Properties predicted by machine learning for real and hypothetical materials

Q: What does ML-r²SCAN+rVV10 give for a-Si$_{0.54}$Hf$_{0.25}$B$_{0.21}$O$_{1.895}$ (remark: a learned potential made the glass)?
A: The density is 3.8 g/cm³.

Task: estimate the ML-r²SCAN result for Ba2LiTiSi2Ge3 [R3].
Answer: plasma frequency 1.9 eV

Task: estimate the ML-r²SCAN+rVV10 result for a-Ca$_{0.5}$Ga$_{0.42}$Sn$_{0.08}$O$_{1.29}$ (remark: a learned potential made the glass).
Answer: formation energy -2.5 eV/atom

Task: estimate the ML-r²SCAN with HSE06 band edges result for HfOs on Ge(110) (remark: this method failed a lab check).
Answer: electron barrier 0.4 eV